According to ML-r2SCAN+rVV10, a (401)-oriented surface of IrI2Cl (C2/m, no. 12) has an ionization potential of 5.89 eV.
At the ML-r2SCAN+rVV10 level, a (001)-oriented surface of CdAl(HAsO4)(AsO4)·2H2O (P21, no. 4) shows an ionization potential of 7.91 eV.